Machine-learning estimates for known or invented materials (not first-principles results):

| Compound | Symmetry | Functional | Hyperbolic window width [eV] |
|---|---|---|---|
| hexagonal CaIrTe | P6₃/mmc, hexagonal | ML-r2SCAN | 0.215 |
| Ca3Cu7Mg2 | P41212 | ML-r2SCAN | 0.000 |
| La3Zn2Ge4 | C2/m | ML-r2SCAN | 0.000 |
| tetragonal V₃Si₂ | P4/mbm, tetragonal | ML-r2SCAN | 0.000 |
| CsCoPdAs2 | P-3m1 | ML-r2SCAN | 0.165 |
| trigonal YRuIrAl₂ | P3m1, trigonal | ML-r2SCAN | 0.000 |
| Sc5Al2As | I4/mcm | ML-r2SCAN | 0.000 |
| SnGa2Al4 | Cmmm | ML-r2SCAN | 0.000 |
| trigonal V₂Cr₁₂Cu₂MoO₁₀ | P3̄m1, trigonal | ML-r2SCAN | 0.011 |
| tetragonal Ba₂Ti₂CrAsAu₃ | P4/mmm, tetragonal | ML-r2SCAN | 0.000 |
| Sc2RuIr | P4/mmm | ML-r2SCAN | 0.000 |
| La2MnGa2 | C2/m | ML-r2SCAN | 0.000 |
| Ta2Fe4InGa | P4/mmm | ML-r2SCAN | 0.000 |
| DyNi2SbAs | P4/nmm | ML-r2SCAN | 0.000 |
| BaRuIrTi2 | I-4m2 | ML-r2SCAN | 0.000 |
| CaPd5In2 | Immm | ML-r2SCAN | 0.000 |
| rhombohedral Y₅Ta₄ZnNi₈Ru₄ | R3m, rhombohedral | ML-r2SCAN | 0.000 |
| Mg₂SiNi₃ Laves phase | - | ML-r2SCAN | 0.000 |
| tetragonal ThMg₁₂Zn₂In₄Ru | P4₂/mnm, tetragonal | ML-r2SCAN | 0.000 |
| monoclinic La₆GeAs₃S₂ | C2/m, monoclinic | ML-r2SCAN+rVV10 | 0.000 |
| monoclinic Ir₂Ag₅Au₄ | P2/m, monoclinic | ML-r2SCAN | 0.000 |
| tetragonal TaAuIn₂ | P4/mmm, tetragonal | ML-r2SCAN | 0.000 |
| Ba3Mg3Zn2 | Cmcm | ML-r2SCAN | 0.000 |
| orthorhombic CaCu₂In₂ | Pmmn, orthorhombic | ML-r2SCAN | 0.000 |